Approximate values: calculated results with some random noise added.

In approximate r²SCAN (VASP, on a learned potential's structure, cutoff ev: 450, mesh ang: 32), the segregation energy normalized by the number of defects associated with a Σ27(115) copper grain boundary with oxygen segregated to interstitial position 2 and sulfur to the spacious substitutional position is about -0.29 eV.
Approximate r²SCAN (Ansatz, on a learned potential's structure, coarse mesh) puts the segregation energy normalized by the number of defects for a Σ5(210) Rh grain boundary with Si at interstitial sites 1 and 2 at about -0.77 eV.
As for a (11-24) grain boundary in ruthenium with nitrogen occupying interstitial position 2, the segregation energy normalized by the number of defects with approximate r2SCAN comes out at -1.50 eV.
[approximate LDA (Quantum ESPRESSO, on a learned potential's structure)] The segregation energy normalized by the number of defects for a Σ5(310) molybdenum grain boundary with sulfur occupying interstitial position 1 is -2.76 eV.
The segregation energy normalized by the number of defects that approximate r²SCAN (Ansatz, on a learned potential's structure, mesh ang: 32) assigns to a Σ11(113) molybdenum grain boundary with one atom removed from each of its large-volume and small-volume sites is -3.1 eV.
According to approximate r²SCAN (Ansatz, on a learned potential's structure, mesh ang: 24), the segregation energy normalized by the number of defects for a Σ13(134) grain boundary in Ir with C at interstitial site 3, O at the roomy substitutional site and N at the tight substitutional site equals -0.46 eV.
In approximate r²SCAN (Ansatz, on a learned potential's structure, coarse mesh), the segregation energy normalized by the number of defects associated with a (11-22) grain boundary in ruthenium with oxygen occupying interstitial position 3 is -0.13 eV.
With approximate r2SCAN, the segregation energy normalized by the number of defects for the Σ5(210) boundary of molybdenum with both its expanded and its compressed atomic site left vacant is -2.76 eV.
Next is a Σ13(510) grain boundary in Cu with C in hole 1 and O for its roomy atom and its tight atom taken out, where approximate r²SCAN (Ansatz, on a learned potential's structure, mesh ang: 32) puts the segregation energy normalized by the number of defects at about -0.83 eV.
With the approximate r2SCAN functional, the segregation energy normalized by the number of defects for a Σ5(310) grain boundary in W with B in hole 1 works out to about -4.69 eV.
According to approximate r²SCAN (Ansatz, on a learned potential's structure, grain ang: 16, mesh ang: 48, relaxed ang: 11), the segregation energy normalized by the number of defects for a Σ5(210) copper grain boundary with sulfur occupying interstitial position 1 equals about -1.23 eV.
The approximate r2SCAN value of the segregation energy normalized by the number of defects for the Σ7(123) grain boundary of W with one O atom added in cavity no. 1 is about -3.75 eV.
Estimated segregation energy normalized by the number of defects for the W Σ9(114) grain boundary (structure 2) with substitutional Cl at the loose site (approximate r2SCAN): about -2.57 eV.
